Neural-network predictions for real and hypothetical materials

At the ML-r2SCAN level, Ca₃Au₄Mg₂ [R32] shows a B_0 of 57 GPa.
According to ML-r2SCAN+rVV10, amorphous C78H22 at 2.180 g/cm³ (remark: a learned potential made the glass) has a ΔE_form of 0.37 eV/atom.
According to ML-r2SCAN with HSE06's shift, glassy GeSbTe (atomic ratio Ge:Sb:Te = 15:18:67) (remark: a learned potential made the glass; this method failed a lab check) has an estimated optical band gap E_g from the Tauc plot of 0.55 eV.
According to ML-r2SCAN+rVV10, hexagonal MoC(112̄0) grown on orthorhombic LaYO₃(110) (remark: this method failed a lab check) has a work of separation W_sep of 2.02 J/m2.